NiAu2Ge2 (space group #12) | ML-r2SCAN meta-GGA | shear modulus: 30.1 GPa
Ba5YB2SbO12 (space group #156) | ML-HSE06 hybrid DFT | electronic permittivity: 3.38
Al0.875Ga0.125As0.625Sb0.375/GaAsSb (43.75% Sb) heterojunction, (001) orientation, at the in-plane lattice constant of InP | ML-HSE06 + spin-orbit coupling (remark: this method failed a lab check) | hole barrier from the first layer into the second: -0.43 eV
BaSrCdAs2(100) slab (space group #36) | ML-r2SCAN meta-GGA | ionization potential: 3.69 eV
non-crystalline Si0.6Y0.33Al0.07O1.8 | ML-r2SCAN meta-GGA (remark: a learned potential made the glass) | static dielectric constant: 8.3
amorphous Sn54In35Fe11 oxide | ML-r2SCAN+rVV10 (remark: a learned potential made the glass) | Young's modulus: 119 GPa
Al3Lu gate on a-HfO2 | ML-r2SCAN meta-GGA (remark: a learned potential made the glass; this method failed a lab check) | effective work function: 3.45 eV
Ru3RhGa4 (space group #47) | ML-r2SCAN meta-GGA | plasma frequency: 5.99 eV
Rb4YTe5 (space group #28) | ML-r2SCAN+rVV10, quasi-harmonic to first order | mean linear thermal expansion at 300 K by r2SCAN: 23.9 10⁻⁶/K
Pnma Cr3C (011)/R-3c Ga2O3 (0001) | ML-r2SCAN+rVV10 (remark: this method failed a lab check) | work of separation: 2.64 J/m²
AuIn7Te4Se16 (space group #82), vacancy on the Te sublattice | ML-r2SCAN+rVV10 with HSE06 band edges (remark: further charges may be stable) | transition level above valence band (0/-1): 0.68 eV
Ba2ScNpO6 (space group Fm-3m), (331) surface, from the bulk band edges | ML-r2SCAN meta-GGA | ionization potential: 4.14 eV
non-crystalline Si0.56Sr0.38Sc0.06O1.59 | ML-r2SCAN meta-GGA (remark: a learned potential made the glass) | formation energy: -3.15 eV/atom
Ni (space group #194), isolated Au solute atom | ML-r2SCAN meta-GGA | heat of solution from its element: 0.80 eV
a-Nb0.54Mg0.19B0.27 | ML-r2SCAN meta-GGA (remark: a learned potential made the glass; the modulus is about 15% above a fully relaxed glass's) | Young's modulus: 134 GPa
non-crystalline Ge0.18Sb0.07Te0.2S0.55 | ML-r2SCAN+rVV10 (remark: a learned potential made the glass) | formation energy: -0.15 eV/atom
TiRe7 (space group P4/mmm) | ML-r2SCAN meta-GGA | predicted band gap: 0.00 eV
a-SiO2/phosphorus oxide/a-HfO2 heterostructure with an interlayer cation sheet density of 10.9×10¹⁴ cm⁻² | ML-r2SCAN meta-GGA (remark: a learned potential made the glass; this method failed a lab check; the HfO2 is largely crystalline) | threshold shift: -0.478 V
Zr7B8N3 (space group #166), interchange of one B atom and one Zr atom, charge: 0 | ML-r2SCAN meta-GGA | energy to exchange two nearby atoms: 9.83 eV
BeAl2Se4 (space group #227), Be vacancy migration, ion charge: 1, path: the easiest | ML-r2SCAN on a learned potential's paths | migration barrier: 1.26 eV
Ti6Ir3Sn (space group #11) | ML-r2SCAN meta-GGA | plasma frequency: 1.65 eV
Rb2NaCaBr5 (space group #36) | ML-HSE06 hybrid DFT | predicted band gap: 5.37 eV
Na2Mn4N (space group #141) | ML-r2SCAN meta-GGA | formation energy: -0.09 eV/atom
Ba5GaRu2O11 (space group #62) | ML-GW (G0W0@HSE06) | predicted band gap: 2.05 eV
GaSO3Cl2F (space group #38) | ML-r2SCAN+rVV10 | formation energy: -1.53 eV/atom
Br2NiTiO6(011) slab (space group #14), from the bulk band edges | ML-r2SCAN+U | ionization potential: 7.13 eV
AgSr2GaS4(102) slab (space group #121) | ML-r2SCAN+rVV10 | ionization potential: 4.68 eV
Al0.6875Ga0.3125P0.625Sb0.375/SiGe (15.625% Ge) heterojunction, (001) orientation, at the in-plane lattice constant of InP | ML-HSE06 + spin-orbit coupling (remark: this method failed a lab check) | electron barrier from the first layer into the second: -0.62 eV
β-(Al0.375Ga0.625)2O3/β-AlGaO3 heterojunction, (010) orientation, at the in-plane lattice constant of β-Al0.5Ga1.5O3 | an ML model of a dielectric-dependent hybrid + spin-orbit coupling (remark: this method failed a lab check) | electron barrier from the first layer into the second: 0.32 eV
Pm-3m Sr3SnO (110)/P6_3mc Al4SiC4 (10-10) | ML-r2SCAN+rVV10 (remark: this method failed a lab check) | work of separation: 1.38 J/m²
HgSeS3 (space group P31) | ML-r2SCAN meta-GGA | formation energy: -0.01 eV/atom
La3Rh7Al4 (space group #6) | ML-r2SCAN meta-GGA | predicted band gap: 0.00 eV